K₂Hf₂Ti₂Te₂O₁₅ in Pna2₁ | ML-r2SCAN shifted to the HSE06 gap | long-wavelength index of refraction 1.91
lithium scandium titanium oxide (LiScTi₂O₆) in R3 | ML-r2SCAN shifted to the HSE06 gap | long-wavelength index of refraction 2.14
LiGeF₃ in P2₁/m | ML-r2SCAN+rVV10 shifted to the HSE06 gap | long-wavelength index of refraction 1.61
Ag2MgGeS4 in Pmn21 | ML-r2SCAN shifted to the HSE06 gap | long-wavelength index of refraction 2.35